Surrogate-model predictions

[surrogate HSE06] cassiterite (tin dioxide), F_{O}-Be_{i} pair (remark: shallow levels aren't counted): (3+/+) transition level above the valence band = 2.63 eV
[ML-predicted HSE06] sapphire (alumina), Fe_{Al}-Ge_{Al} pair (remark: shallow levels aren't counted): (3+/2+) triple donor level above the valence band = 0.03 eV
[surrogate HSE06] C in Fd-3m, Sn on C's site next to interstitial Li (remark: shallow levels aren't counted): (+/0) donor level above the valence band = 3.89 eV
[ML-predicted HSE06] rhombohedral lanthanum aluminate in No. 167, B_{La}-P_{La} pair (remark: shallow levels aren't counted): (3+/2+) triple donor level above the valence band = 0.32 eV
[surrogate HSE06] beta-gallium oxide, W_{Ga}-Zn_{Ga} pair (remark: shallow levels aren't counted): (2+/+) double donor level above the valence band = 2.21 eV
[ML-predicted HSE06] m-hafnium oxide, As_{O}-F_{i} pair (remark: shallow levels aren't counted): (4+/2+) transition level above the valence band = 1.89 eV
[estimated HSE06] InGaZnO4 (IGZO) in No. 10, Ge_{In}-Vac_{Ga} pair, compositionally ordered alloy (remark: shallow levels aren't counted): (3+/2+) triple donor level above the valence band = 0.09 eV
[ML-estimated HSE06] HfZrO4 (HZO) in No. 7, Y_{Hf}-F_{i} pair, compositionally ordered alloy (remark: shallow levels aren't counted): (0/-) acceptor level above the valence band = 1.25 eV
[surrogate HSE06] GaN (gallium nitride), Be_{i}-Ga_{i} pair (remark: shallow levels aren't counted): (2+/+) double donor level above the valence band = 2.59 eV
[ML-HSE06] anatase titanium dioxide, Al_{Ti}-S_{O} pair (remark: shallow levels aren't counted): (+/-) transition level above the valence band = 2.39 eV
[surrogate HSE06] zinc-blende SiGe, Li_{i}-Si_{i} pair, compositionally ordered alloy (remark: shallow levels aren't counted): (+/0) donor level above the valence band = 0.95 eV
[ML-HSE06] 3C-silicon carbide in No. 216, complex of an In-for-C substitution and the vanadium interstitial (remark: shallow levels aren't counted): (3+/2+) triple donor level above the valence band = 0.04 eV
[ML-HSE06] quartz (silica) in No. 154, Al_{Si}-Nb_{Si} pair (remark: shallow levels aren't counted): (-/2-) double acceptor level above the valence band = 7 eV
[ML-predicted HSE06] GaSb (gallium antimonide), F_{Sb}-Ga_{Sb} pair (remark: shallow levels aren't counted): (0/2-) transition level above the valence band = 0.6 eV
[ML-HSE06] Si (silicon), complex of substitutional Te and the vanadium interstitial (remark: shallow levels aren't counted): (2+/+) double donor level above the valence band = 0.3 eV
[ML-HSE06] cubic Sc2O3 in Ia-3, Ag on Sc's site next to Zn on Sc's site (remark: shallow levels aren't counted): (2+/+) double donor level above the valence band = 0.2 eV
[surrogate HSE06] ZnO (zinc oxide), N_{O}-Y_{Zn} pair (remark: shallow levels aren't counted): (+/0) donor level above the valence band = 0.82 eV
[ML-predicted HSE06] CdTe (cadmium telluride), Cd_{Te}-I_{Te} pair (remark: shallow levels aren't counted): (3+/+) transition level above the valence band = 0.81 eV
[surrogate HSE06] β-silicon nitride, La_{Si}-Vac_{Si} pair (remark: shallow levels aren't counted): (+/0) donor level above the valence band = 0.89 eV
[ML-predicted HSE06] MgO (magnesium oxide), Sn_{Mg}-Sr_{Mg} pair (remark: shallow levels aren't counted): (-/2-) double acceptor level above the valence band = 6.49 eV
[ML-HSE06] zinc-blende GaAs in F-43m, Cu on Ga's site next to W on Ga's site (remark: shallow levels aren't counted): (+/0) donor level above the valence band = 0.7 eV
[ML-HSE06] ceria (CeO2) in Fm-3m, N on O's site next to N on O's site (remark: shallow levels aren't counted): (3+/2+) triple donor level above the valence band = 1.99 eV
[ML-estimated HSE06] m-zirconia, La_{Zr}-O_{i} pair (remark: shallow levels aren't counted): (+/-) transition level above the valence band = 1.29 eV
[ML-HSE06] AlN (aluminum nitride), Cl_{N}-Fe_{Al} pair (remark: shallow levels aren't counted): (2+/+) double donor level above the valence band = 1.72 eV
[ML-HSE06] InP (indium phosphide), As_{In}-Ta_{In} pair (remark: shallow levels aren't counted): (+/0) donor level above the valence band = 1.2 eV
[estimated HSE06] sinoite (disilicon dinitride oxide), Ba_{Si}-H_{i} pair (remark: shallow levels aren't counted): (0/-) acceptor level above the valence band = 1.89 eV
[ML-HSE06] hexagonal lanthanum oxide, Fe_{La}-Zn_{La} pair (remark: shallow levels aren't counted): (2+/+) double donor level above the valence band = 0.7 eV
[ML-predicted HSE06] c-indium oxide, Re_{In}-Si_{In} pair (remark: shallow levels aren't counted): (5+/4+) transition level above the valence band = 1.06 eV
[surrogate HSE06] 2H-WS2 in P63/mmc, Mo on W's site next to interstitial C (remark: shallow levels aren't counted): (+/0) donor level above the valence band = 0.7 eV
[ML-predicted HSE06] 2H-tungsten diselenide, B_{W}-P_{Se} pair (remark: shallow levels aren't counted): (2-/3-) triple acceptor level above the valence band = 1.23 eV